Surrogate-model predictions

Within ML-predicted HSE06, a nearest-neighbor pair of a chromium interstitial and tellurium on the phosphorus site in zinc-blende GaP is found to have a fixed-charge binding energy for Te_P(+1) + Cr_i(-1) → Te_P–Cr_i(0) of 0.54 eV.
The N_F-V_Ca complex in CaF2 in Fm-3m was studied in estimated HSE06, where its binding energy (positive if they attract) (N_F(+3) + v_Ca(-1) → N_F–v_Ca(+2)) equals 4.42 eV.
Lu at a Hf site paired with a Ni atom at an interstitial site in monoclinic HfO2 was studied in estimated HSE06, where its pair binding energy for a Fermi level at the host's own trapped hole's level equals 0.42 eV.
The Ag_Si-Ti_Si pair in diamond cubic Si was studied in surrogate HSE06, where its association energy for Ag_Si(-1) + Ti_Si(0) → Ag_Si–Ti_Si(-1) equals 0.8 eV.
A vacancy left by a missing Si atom in the first coordination shell of the Cr_i defect in 4H-SiC was studied in surrogate HSE06, where its binding energy (positive if they attract) (Fermi level at mid-gap) equals 4.2 eV.
Within ML-HSE06, interstitial Li directly beside As at a site normally held by Ga in ZB GaAs is found to have a reaction energy gain for As_Ga(0) + Li_i(+1) + 2 e⁻ → As_Ga–Li_i(-1) of 0.37 eV.
A complex of the C_B substitutional defect and an interstitial F atom at nearest-neighbour separation in h-BN in P63/mmc was studied in ML-estimated HSE06, where its neutral complex dissociation energy equals 4.46 eV.
Ba at a La site paired with Cd at an Al site in rhombohedral LaAlO3 was studied in ML-estimated HSE06, where its binding energy (positive if they attract) (between neutral defects) equals 0.43 eV.
Within surrogate HSE06, substitutional phosphorus on the silicon site paired with substitutional vanadium on the silicon site in zincblende SiGe (an ordered alloy) is found to have a complex binding energy (E_F at the VBM, energy released on pairing) of -0.11 eV.
Substitutional La on the Ti site directly beside one H atom in an interstitial position in rutile TiO2 in P42/mnm was studied in ML-estimated HSE06, where its binding energy of the neutral pair equals 2.77 eV.
Within surrogate HSE06, the O vacancy next to a Ni_i interstitial in wurtzite ZnO is found to have a pair binding energy at total charge +2 of 0.45 eV.
Within ML-estimated HSE06, a nearest-neighbor pair of a Na_i interstitial and an extra, interstitial hydrogen atom in c-In2O3 is found to have a neutral complex dissociation energy of -0.21 eV.
A complex of an Al atom occupying a W site and Cu in place of one W atom in 2H-WS2 in P63/mmc was studied in estimated HSE06, where its pair binding energy (Al_W(-1) + Cu_W(0) → Al_W–Cu_W(-1)) equals 0.52 eV.
The 1NN complex of an empty Al lattice site with S occupying one O site in α-Al2O3 in R-3c was studied in estimated HSE06, where its binding energy for S_O(+3) + v_Al(+2) → S_O–v_Al(+5) equals 6.35 eV.
An interstitial Li atom adjacent to an interstitial Be atom in tetragonal SrTiO3 was studied in ML-predicted HSE06, where its fixed-charge binding energy (q = +3) equals -0.03 eV.
Within ML-HSE06, Nb on Hf's site next to P on Si's site in zircon-type HfSiO4 is found to have a complex binding energy, Nb_Hf(0) + P_Si(+1) → Nb_Hf–P_Si(+1) of 0.16 eV.